Throughout this document, values are a machine-learned model's estimates of what the named functional would produce, not calculations or measurements. Some random noise has been added.

With exchange and correlation described by ML-estimated HSE06, the association energy (neutral pair from neutral constituents, positive if bound) for a pair made of a Re dopant on a Hf site and a Cd dopant on a Hf site in ordered Hf₀.₅Zr₀.₅O₂ (Pc, modeled as an ordered alloy) is 1.8 eV.
Note that the ML-estimated r²SCAN segregation energy for Zn on a host lattice site placed at the TiAl-on-SiGe(001) interface (remark: an idealized interface) is -1.6 eV.
The binding energy (positive if they attract) (between neutral defects) that ML-estimated HSE06 assigns to a defect pair of a Cr interstitial and Ga at a substitutional site in diamond-cubic germanium (#227) is 1.4 eV.
Using ML-estimated r²SCAN, we find that the segregation energy per atom (most stable interface position minus a position inside the semiconductor) for an extra Mn atom between lattice sites at the plane of contact between ZrVSi (relaxed from COD 9008332) and Si(001) (remark: an idealized interface) is about -2.5 eV.
Note on the Ge2V cluster in Si-I after capturing one Al atom in an interstitial position (remark: all defects neutral): binding energy of the added interstitial with ML-estimated HSE06 is 6.47 eV.
Checked the ML-estimated HSE06 pairing energy for neutral defects (positive = bound) for a S(Ge)-Ba(Ge) pair in zinc-blende SiGe (ordered mixed crystal) and got 2.99 eV.
ML-estimated HSE06 puts the association energy (neutral defects, energy cost of separating the pair) for a defect pair of a substitutional Al impurity and a substitutional P impurity (AlGe–PGe) in diamond-cubic germanium at 1.3 eV.
Next is the Be–Mo complex (Be(Ti)–Mo(i)) in rutile titanium dioxide (P4_2/mnm), where ML-estimated HSE06 puts the pair binding energy (positive = bound) for neutral pair from neutral constituents at 5.1 eV.
Next is one Sc atom in an interstitial position at the buried interface of Mg-covered SiGe(001) (remark: an idealized interface), where ML-estimated r²SCAN puts the segregation energy per dopant atom at -1.9 eV.
The ML-estimated HSE06 data give the binding energy Eb for neutral defects (positive if bound) for a vanadium-for-Cu substitution next to a Sb-for-O substitution in cuprite (Cu2O) as 1.1 eV.
What does ML-estimated HSE06 give for the Eb (positive if bound) for neutral pair from neutral constituents of Na_Si–Ni_Ge in zinc-blende Si0.5Ge0.5 (chemically ordered alloy)? 1.6 eV.
With exchange and correlation described by ML-estimated HSE06, the binding energy (positive if they attract) (between neutral defects) for a pair made of a native tungsten interstitial and bromine at the sulfur position (Wᵢ–Br_S) in 2H-WS₂ is -0.2 eV.
